Q: What does ML-r2SCAN+U give for the (100) surface of La3Bi6AsP2O18 (space group Imm2)?
A: The estimated surface band gap is 2.77 eV.

Q: What does ML-r2SCAN+U+rVV10 give for the (100) surface of MnV2F12 (space group P-1)?
A: The estimated surface band gap is 1.47 eV.

Task: estimate the ML-r2SCAN+rVV10 result for the CuC2NH2Br (1-10) surface (space group P-1, no. 2).
Answer: estimated surface band gap 0.99 eV

Q: What does ML-DFT (r2SCAN) give for the NbTaO5 (100) surface (space group Pnma, no. 62)?
A: The estimated surface band gap is 2.63 eV.

Task: estimate the ML-DFT (r2SCAN) result for the PtTiO4 (100) surface (space group I41md, no. 109).
Answer: estimated surface band gap 0.30 eV

Q: What does ML-DFT (r2SCAN) give for the Na2Cu3(SeO3)4 (1-10) surface (space group P-1, no. 2)?
A: The estimated surface band gap is 0.98 eV.

Q: What does ML-DFT (r2SCAN) give for the KLi6(BO3)2F (101) surface (space group Pnma, no. 62)?
A: The estimated surface band gap is 3.44 eV.

Task: estimate the ML-DFT (r2SCAN) result for the (010) surface of Sb3O6N (space group Cm).
Answer: estimated surface band gap 1.97 eV

Task: estimate the ML-r2SCAN+U result for the trirutile Ta2CrO6 (001) surface (space group P42/mnm, no. 136).
Answer: estimated surface band gap 0.41 eV

Task: estimate the ML-DFT (r2SCAN) result for the (100) surface of SrAg3GaSe4 (space group Pnma).
Answer: estimated surface band gap 0.72 eV

Q: What does ML-r2SCAN+rVV10 give for the Ba2NBr (01-18) surface (space group R-3m, no. 166)?
A: The estimated surface band gap is 1.23 eV.

Q: What does ML-DFT (r2SCAN) give for the Rb2Cu2TiS4 (100) surface (space group P42/mcm, no. 132)?
A: The estimated surface band gap is 1.46 eV.

Q: What does ML-r2SCAN+rVV10 give for the KEuPS4 (120) surface (space group Pnma, no. 62)?
A: The estimated surface band gap is 0.48 eV.

Task: estimate the ML-DFT (r2SCAN) result for the ZnTaAsO6 (110) surface (space group P2/m, no. 10).
Answer: estimated surface band gap 2.59 eV

Task: estimate the ML-r2SCAN+rVV10 result for the Zn2Pt3Se5 (010) surface (space group P1, no. 1).
Answer: estimated surface band gap 0.32 eV

Q: What does ML-r2SCAN+rVV10 give for the RbAlI4 (010) surface (space group Pnma, no. 62)?
A: The estimated surface band gap is 3.94 eV.

Task: estimate the ML-r2SCAN+rVV10 result for the (010) surface of K2Te3 (space group Cmc21).
Answer: estimated surface band gap 0.47 eV

Q: What does ML-DFT (r2SCAN) give for the LiBiO2 (10-12) surface (space group P63/mmc, no. 194)?
A: The estimated surface band gap is 1.61 eV.

Task: estimate the ML-DFT (r2SCAN) result for the Ra2SrIn2O6 (103) surface (space group I4/mmm, no. 139).
Answer: estimated surface band gap 0.63 eV

Task: estimate the ML-DFT (r2SCAN) result for the CaY2O4 (100) surface (space group Pnma, no. 62).
Answer: estimated surface band gap 3.32 eV

Task: estimate the ML-DFT (r2SCAN) result for the (10-10) surface of Tl2SrO2 (space group P63/mmc).
Answer: estimated surface band gap 1.71 eV

Q: What does ML-DFT (r2SCAN) give for the Cs2B2O(AsO4)2 (1-11) surface (space group P-1, no. 2)?
A: The estimated surface band gap is 4.46 eV.

Q: What does ML-DFT (r2SCAN) give for the Li6CaTe4 (103) surface (space group P42/nmc, no. 137)?
A: The estimated surface band gap is 2.56 eV.

Q: What does ML-DFT (r2SCAN) give for the InAl2Sb3 (511) surface (space group Cmc21, no. 36)?
A: The estimated surface band gap is 1.00 eV.